Estimates, from a fitted model

Each compound, then its ML-estimated band gap E_g [electron-volts]
potassium cadmium indium sulfide (KCd4In5S12) | 2.3
EuRb8Sn2I14 | 2.2
barium gallium tin sulfide (BaGa2SnS6) | 2.9
N5 O15 Sr2 Tl1 | 4.2
Pb0.42Sn0.58Se | 0.21
ytterbium tungsten oxide (Yb2WO6) [#15] | 4.2
C2 Nb1 O7 Rb1 | 4.0
La4 O4 Si3 | 0.57